| Crystal | Method | Remark | Work of adhesion Wad for rigid separation [J/m2] |
|---|---|---|---|
| silica with a W3Tl overlayer | ML-r2SCAN | a learned potential made the glass | 0.33 |
| Ti3Be on amorphous ZrO2 with 2 O/nm² between them | ML-r2SCAN | a learned potential made the glass | 4.46 |
| largely disordered Si3Al on amorphous HfO2 | ML-r2SCAN | a learned potential made the glass | 2.52 |
| AgIn on amorphous HfO2 | ML-r2SCAN | a learned potential made the glass | 0.47 |